Pt8CdAu2 [C2/m], (51-1) surface
functional: an ML model of the study of adsorption in HSE06 (starting from r²SCAN's structures)
energy of adsorption of OH from the Heyd–Scuseria–Ernzerhof (HSE06) functional: 0.7 eV

amorphous SiO2/HfO2 with an oxide layer of 50% Gd and 50% La
functional: ML-r²SCAN
remark: a learned potential made the glass; this method failed a lab check; the HfO2 is largely crystalline
threshold voltage shift ΔV_th: -0.56 V

4H-SiC covered by a-Al0.8Ge0.2O1.6
functional: ML-r²SCAN with hybrid band edges
remark: a learned potential made the glass; this method failed a lab check
electron injection barrier: 0.6 eV

orthorhombic Dy4TeSe5 [Fdd2, No. 43], magnesium dopant on a dysprosium site (MgDy)
functional: an ML model of the study of a defect (r²SCAN+rVV10, against HSE06's band edges, with one trapped carrier's self-interaction removed)
remark: further charges may be stable
E_f(defect) at E_F = (E_V + E_C)/2 for the most favorable chemical potentials: 0.6 eV

Ba2ZrO4(001) (I4/mmm) on top of PbSe(100) (Fm-3m)
functional: ML-r²SCAN+rVV10 with HSE06 band edges
VBM of Ba2ZrO4 relative to PbSe: -2.2 eV

phenakite-type ZnLiPO4
functional: ML-HSE
high-frequency dielectric constant ε_∞: 2.5

TaMoN/AlN(10-10) interface
functional: ML-r²SCAN
specific interfacial energy: 1.1 J/m²

Be2SnSiN4 [Pc], (001) surface
functional: ML-r²SCAN+rVV10
E_vac − E_VBM: 5.6 eV

trigonal HgCdRuH6 [P312, No. 149]
functional: ML-r²SCAN
electron effective mass: 0.5 mₑ

amorphous Si74Ca22Al4 oxide
functional: ML-r²SCAN
remark: a learned potential made the glass
ε(0): 5.9

amorphous Ta0.54Y0.25Hf0.21O2.15
functional: ML-r²SCAN+rVV10
remark: a learned potential made the glass
ΔE_f: -3.4 eV atom⁻¹

cubic Y2Gd2O7 [P-43m, No. 215]
functional: ML-G0W0 with spin-orbit coupling
predicted band gap: 5.2 eV